{"formula": "amorphous Ti0.74Al0.15Zr0.11 alloy", "xc": "ML-r²SCAN", "remark": "a learned potential made the glass", "energy of formation [eV/atom]": 0.0}
{"formula": "amorphous Ta76Ba12La6Si6 oxide", "xc": "ML-r²SCAN+rVV10", "remark": "a learned potential made the glass", "energy of formation [eV/atom]": -3.1}
{"formula": "a-Zn0.28Ag0.14Se0.58", "xc": "ML-r²SCAN+rVV10", "remark": "a learned potential made the glass", "energy of formation [eV/atom]": -0.4}
{"formula": "a-Si0.41Al0.33Ti0.16P0.1O1.885", "xc": "ML-r²SCAN+rVV10", "remark": "a learned potential made the glass", "energy of formation [eV/atom]": -3.0}
{"formula": "amorphous Ge63Ti18Zr12Pb7 oxide", "xc": "ML-r²SCAN+rVV10", "remark": "a learned potential made the glass", "energy of formation [eV/atom]": -2.2}
{"formula": "amorphous Cu77Nb23 oxide", "xc": "ML-r²SCAN+rVV10", "remark": "a learned potential made the glass", "energy of formation [eV/atom]": -1.7}
{"formula": "amorphous Mo0.78Zr0.22 alloy", "xc": "ML-r²SCAN", "remark": "a learned potential made the glass", "energy of formation [eV/atom]": 0.2}
{"formula": "a-Ga0.08Si0.44N0.48 (mass density 2.861 g cm⁻³)", "xc": "ML-r²SCAN+rVV10", "remark": "a learned potential made the glass", "energy of formation [eV/atom]": -0.8}
{"formula": "a-Ta0.87B0.09Sn0.04O2.39", "xc": "ML-r²SCAN+rVV10", "remark": "a learned potential made the glass", "energy of formation [eV/atom]": -2.9}
{"formula": "a-Ge0.18As0.14Te0.25Se0.43", "xc": "ML-r²SCAN+rVV10", "remark": "a learned potential made the glass", "energy of formation [eV/atom]": -0.1}
{"formula": "a-La0.39Si0.26Hf0.23Y0.12O1.745", "xc": "ML-r²SCAN+rVV10", "remark": "a learned potential made the glass", "energy of formation [eV/atom]": -3.6}
{"formula": "a-As0.13Te0.12Se0.49S0.26", "xc": "ML-r²SCAN+rVV10", "remark": "a learned potential made the glass", "energy of formation [eV/atom]": 0.1}
{"formula": "amorphous Ta0.7Ga0.08Ti0.05B0.17 alloy", "xc": "ML-r²SCAN", "remark": "a learned potential made the glass", "energy of formation [eV/atom]": -0.1}
{"formula": "a-Si0.46B0.45Ge0.09O1.775", "xc": "ML-r²SCAN+rVV10", "remark": "a learned potential made the glass", "energy of formation [eV/atom]": -2.7}
{"formula": "amorphous In40Sn24Zr20Si16 oxide", "xc": "ML-r²SCAN+rVV10", "remark": "a learned potential made the glass", "energy of formation [eV/atom]": -2.4}
{"formula": "amorphous Nb72Na28 oxide", "xc": "ML-r²SCAN+rVV10", "remark": "a learned potential made the glass", "energy of formation [eV/atom]": -2.8}